Estimates, from a fitted model

For each compound: ML-estimated bulk modulus K [GPa]; ML-estimated formation enthalpy [eV/atom]; ML-estimated volume per atom [Å³]
Na2NiH4 (sodium nickel hydride): 25.4 -0.22 11.35
BiSnO2I: 51 -1.20 21.8
Rb2ZnO4 (rubidium zinc oxide) (Pnma): 37.8 -1.28 17.89
Sr2Te: 31.0 -1.32 37.6
ZnSi2NiO6 (C2/c): 139 -2.51 10.21
Cr6O (chromium oxide): 176 -0.36 11.55
Sc2MgSi (scandium magnesium silicide): 72 -0.57 20.6
B3Si13: 118 0.03 16.24
B2InORh2: 178 -0.72 12.32
SrSe6 (strontium selenide): 21.6 -0.59 28.0
Mn3MoO6 (manganese molybdenum oxide): 118 -2.04 11.90
RbC3 (rubidium carbide): 23.9 0.12 21.4
Hf0.8Zr0.2C0.967: 236 -1.10 12.81
Zr2N (P63/mmc): 162 -1.40 16.03
CrCoCu intermetallic: 164 0.09 11.72
Ti3Si0.56Ge0.44C2: 172 -0.90 12.10